Neural-network predictions.

We ran ML-HSE on the (10-14) surface of MoO3 [R-3c] (from the bulk band edges) and found that its ionization energy is 9.1 eV. When the (100) surface of Zn2Ge3Ta2O13 [P-1, No. 2] (from the bulk band edges) is calculated with ML-r²SCAN, the ionization energy is 7.7 eV. When the (010) surface of BaSb2S4 [Cc, No. 9] (from the bulk band edges) is calculated with ML-HSE, the ionization energy is 5.6 eV. When the (010) surface of (H3Ru)Al(H5Ru2)F5·2H2O [Pc] (from the bulk band edges) is calculated with ML-HSE, the ionization energy is 5.4 eV. We ran ML-HSE on the (1-20) surface of Ni8H11BrO7 [P-1, No. 2] (from the bulk band edges) and found that its ionization energy is 5.4 eV. When the (213) surface of MgCdBe2Te4 [I-42m, No. 121] (from the bulk band edges) is calculated with ML-r²SCAN+rVV10, the ionization energy is 5.6 eV. We ran ML-HSE on the (110) surface of La3Sb5O12 [I-43m, No. 217] (from the bulk band edges) and found that its ionization energy is 5.8 eV. We ran ML-HSE on the (100) surface of Sr2HfTiO6 [I4/m] (from the bulk band edges) and found that its ionization energy is 7.1 eV. We ran ML-HSE on the (010) surface of Bi4O2(SO4)S3 [Cm, No. 8] (from the bulk band edges) and found that its ionization energy is 5.7 eV. We ran ML-r²SCAN on the (10-14) surface of Bi3ScO6 [R-3, No. 148] (from the bulk band edges) and found that its ionization energy is 4.9 eV. We ran ML-r²SCAN+rVV10 on the (010) surface of TeO3 [Ama2] (from the bulk band edges) and found that its ionization energy is 9.9 eV. When the (10-11) surface of HgGa2Se2 [R-3m, No. 166] (from the bulk band edges) is calculated with ML-HSE, the ionization energy is 5.6 eV. When the (114) surface of Cu2InGaTe4 [I-4, No. 82] (from the bulk band edges) is calculated with ML-HSE, the ionization energy is 5.1 eV. We ran ML-r²SCAN+U on the (011) surface of Ba2O3 [Immm, No. 71] (from the bulk band edges) and found that its ionization energy is 3.1 eV. When the (012) surface of Pb2ZrO5 [P21/m, No. 11] (from the bulk band edges) is calculated with ML-r²SCAN+rVV10, the ionization energy is 6.2 eV. When the (110) surface of Ca2AsF [Cmce, No. 64] (from the bulk band edges) is calculated with ML-r²SCAN+rVV10, the ionization energy is 3.4 eV. When the (130) surface of SrLaAgOS2 [Cmcm, No. 63] (from the bulk band edges) is calculated with ML-HSE, the ionization energy is 4.9 eV. We ran ML-r²SCAN on the (0001) surface of Ra6PtU2O12Cl2 [P-3m1, No. 164] (from the bulk band edges) and found that its ionization energy is 4.7 eV. When the (01-11) surface of Zn5(SbO4)3F [P321, No. 150] (from the bulk band edges) is calculated with ML-HSE, the ionization energy is 8.5 eV. We ran ML-HSE on the (001) surface of NbVP2S6 [C2, No. 5] (from the bulk band edges) and found that its ionization energy is 6.0 eV. When the (110) surface of chlorine monofluoride [I4mm, No. 107] (from the bulk band edges) is calculated with ML-HSE, the ionization energy is 8.4 eV. When the (0001) surface of Ba2MnF6 [P-3m1, No. 164] (from the bulk band edges) is calculated with ML-HSE, the ionization energy is 5.7 eV. We ran ML-r²SCAN on the (001) surface of barium cuprate [Cmcm, No. 63] (from the bulk band edges) and found that its ionization energy is 3.6 eV. When the (10-10) surface of manganese monosulfide [P63/mmc, No. 194] (from the bulk band edges) is calculated with ML-r²SCAN+rVV10, the ionization energy is 5.8 eV.